Estimates for ideal, clean interfaces

[ML-estimated r²SCAN+rVV10] P63mc Ru7B3(0001) on Fm-3m Ir(110): work of interfacial separation = 4.9 J m-2
[ML-estimated r²SCAN+rVV10] tetragonal CaGeN₂(001)/tetragonal ZnGa₂Se₄(100): work of interfacial separation = 2 J m-2
[ML-estimated r²SCAN+rVV10] tetragonal In(110)/orthorhombic Na₂PtO₂(010) (remark: this method failed a lab check: work of separation): work of interfacial separation = 0.8 J m-2
[ML-estimated r²SCAN+rVV10] Pm-3m SrMg(111) on Fm-3m Rb2Te(111) (remark: this method failed a lab check: work of separation): work of interfacial separation = 0.5 J m-2